Estimates, from a fitted model

For each compound: ML-estimated optical dielectric constant; ML-estimated thermal conductivity k [W/(m K)]; ML-estimated formation energy [eV/atom]; ML-estimated shear modulus [GPa]
K0.9Cs0.1F 1.9 2.8 -2.94 15
K0.05Cs0.95F 2.2 0.71 -2.87 10
CaCu3Sn4O12 4.6 4.4 -1.77 90
Zn2AlPN4 4.5 11 -0.93 110
CsCrP2O7 2.9 2.8 -2.53 39
PrI3O9 4.1 1.1 -1.07 22
Sr1.6Ca0.4CuCl2O2 4.3 2.9 -2.43 35
KFe(MoO4)2 3.7 2.7 -1.98 18